Machine-learning estimates, not calculations

## Pm-3m ZrRh3(111) on C2/m TaTe2(20-1)
estimated r2SCAN+rVV10 results
work of separation: 1.88 J/m²

## FeCo (110)/pentaniobium trisilicide (100) junction
estimated r2SCAN+rVV10 results
work of separation: 4.11 J/m²